At the ML-r2SCAN meta-GGA level, tetragonal Ga12Nb2Ru3Y (I4/mmm, #139) shows an E-modulus of 200 GPa. At the ML-r2SCAN+rVV10 level, rhombohedral BaBr8I9K6Lu3 (R-3m, #166) shows an E-modulus of 17.1 GPa.